Estimates, from a fitted model

For each compound: ML-estimated lattice parameter a [ångströms]; ML-estimated thermal conductivity [W/(cm K)]; ML-estimated average volume per atom [Å³]
iron nickel silicide Fe3Ni2Si (No. 227) = 6.95, 0.250, 11.6
Ca-Eu compound Ca0.9Eu0.1 (No. 194) = 10.14, 0.258, 44
lutetium thallium oxide LuTlO2 (No. 166) = 3.496, 0.0210, 16.1
cesium potassium indium fluoride Cs0.02K4.98In3F14 (No. 128) = 6.93, 0.0198, 15.9